Machine-learning estimates, not calculations

crystal & symmetry & system & theory & migration barrier [eV] \\
\hline
SiC & F$\bar{4}$3m & Va$_{\mathrm{C}}$-mediated W$_{\mathrm{C}}$ diffusion, 3C, singly negative & surrogate HSE06 & 4.52 \\